Values estimated by a neural network for materials that may not exist (not first-principles results).

Crystal	Theory	Remark	Total dielectric constant (electronic + ionic)
S-Sb-Ge glass (34 at.% Sb and 20 at.% Ge, balance S)	ML-r2SCAN	a learned potential made the glass	19
zinc germanium silicon oxide glass (Zn0.51Ge0.26Si0.23O1.49)	ML-r2SCAN	a learned potential made the glass	9
Hf-In-O glass (cation ratio Hf:In = 92:8)	ML-r2SCAN	a learned potential made the glass	19
lead strontium yttrium oxide glass (Pb0.65Sr0.27Y0.08O1.04)	ML-r2SCAN	a learned potential made the glass	16
Se-In glass (32 at.% In, balance Se)	ML-r2SCAN	a learned potential made the glass	18
amorphous P74La14Pb12 oxide	ML-r2SCAN	a learned potential made the glass	8
zirconium tantalum silicon oxide glass (Zr0.61Ta0.24Si0.15O2.12)	ML-r2SCAN	a learned potential made the glass	18
tantalum magnesium oxide glass (Ta0.71Mg0.29O2.065)	ML-r2SCAN	a learned potential made the glass	17
Si33.8Al9O9.1N48 glass	ML-r2SCAN	a learned potential made the glass	9
barium zinc gallium oxide glass (Ba0.49Zn0.29Ga0.22O1.11)	ML-r2SCAN	a learned potential made the glass	14
Y16.4Zn13.8Si9.5B3.5O45.5N11.4 glass	ML-r2SCAN	a learned potential made the glass	14
W25.5O70.8N3.7 glass	ML-r2SCAN	a learned potential made the glass	13